Estimated by a model fitted to DFT

crystal, functional, remark, work of separation [J/m²]
NdHg (110)/VB (010), ML-r2SCAN+rVV10, -, 3.05
LuMg (111)/YMg (100), ML-r2SCAN+rVV10, -, 1.89
WC (11-20)/Mg (10-11), ML-r2SCAN+rVV10, -, 2.66
SnSe (100) [Pnma]/YSF (0001), ML-r2SCAN+rVV10, -, 0.37
P63/mmc Ta2AlC(0001) on Fm-3m CoSi2(110), ML-r2SCAN+rVV10, -, 5.05
Ti2AlN (0001)/BaSrTi2O6 (110) [perovskite (100)], ML-r2SCAN+rVV10, this method failed a lab check: work of separation, 3.19
P4132 Nb3Al2C(100) on Fm-3m La(100), ML-r2SCAN+rVV10, -, 2.87
SrCeN2 (10-14)/NaMgF3 (101), ML-r2SCAN+rVV10, -, 1.89
Cu2CdGeTe4 (001)/Zn2SnO4 (001) [spinel (100)], ML-r2SCAN+rVV10, -, 0.92
HfW2 (110)/Hf3AlN (010), ML-r2SCAN+rVV10, -, 4.46
TiPtGe (100)/cubic CdS (100), ML-r2SCAN+rVV10, -, 1.93
PtGeSe (100)/Ba3In2O6 (001), ML-r2SCAN+rVV10, -, 1.11
HoTl (110)/BaWO4 (112), ML-r2SCAN+rVV10, this method failed a lab check: work of separation, 1.06
CaAg (001)/Ti3B4 (001), ML-r2SCAN+rVV10, -, 1.54
RuSb2 (010)/BP (110), ML-r2SCAN+rVV10, -, 1.44
Zr2Ni (110)/ThSe2 (100), ML-r2SCAN+rVV10, this method failed a lab check: work of separation, 2.14
AgMg (110) bonded to LaInO3 (010), ML-r2SCAN+rVV10, this method failed a lab check: a work of adhesion's change between two substrates, 2.57
Pd7Se4 (100)/PtSb (10-10), ML-r2SCAN+rVV10, -, 1.7
P63/m Nb3Se4(10-10) on Fd-3m MgCu2(100), ML-r2SCAN+rVV10, -, 1.44
MgB9N (10-11)/KAgO (110), ML-r2SCAN+rVV10, -, 1.67
La2BiO2 (103)/In2Ge2O7 (110), ML-r2SCAN+rVV10, this method failed a lab check: work of separation, 1.52
Zr2Se (100)/MoSi2 (001), ML-r2SCAN+rVV10, -, 1.9
YPd3 (110)/CdGeAs2 (100), ML-r2SCAN+rVV10, this method failed a lab check: work of separation, 2.39
P-6m2 MoC(10-11) on F-43m TiNiSn(110), ML-r2SCAN+rVV10, this method failed a lab check: work of separation, 3.48